Learned estimates of DFT results for real and hypothetical materials:

Al0.4375Ga0.5625As/In0.125Al0.0625Ga0.8125As0.6875Sb0.3125 on AlAs0.75Sb0.25(001) by ML-HSE06 with spin–orbit coupling (remark: this method failed a lab check) → VBM of Al0.4375Ga0.5625As relative to In0.125Al0.0625Ga0.8125As0.6875Sb0.3125 -0.49 eV
ZrSi2(001) on RbLaO2(10-14), lattice match 2 by ML-r2SCAN+rVV10 (remark: this method failed a lab check) → W_sep 1.06 J m⁻²
BaSe3(100)/Te2O5(100) stack by ML-r2SCAN+rVV10 with HSE06 band edges → VBM of BaSe3 relative to Te2O5 2.08 eV
MoTe2 (P-6m2), I on Te's site by ML-DD-RSH-CAM (remark: further charges may be stable) → (+1/0) CTL above the VBM 0.97 eV
amorphous Te74Se18Sr8 by ML-r2SCAN+rVV10 (remark: a learned potential made the glass) → Young's modulus 19.9 GPa
amorphous Hf82B13Al5 by ML-DFT (r2SCAN) (remark: a learned potential made the glass; the modulus is about 15% above a fully relaxed glass's) → Young's modulus 104 GPa
C11H16N4O5 (P21, no. 4) by ML-r2SCAN+rVV10 → CBM effective mass 11.2 mₑ
KTaO3/Ba0.5Sr0.5HfO3 on Ba0.5Sr0.5HfO3(001) by an ML model of a dielectric-dependent hybrid with spin–orbit coupling (remark: this method failed a lab check) → CBM of Ba0.5Sr0.5HfO3 relative to KTaO3 2.06 eV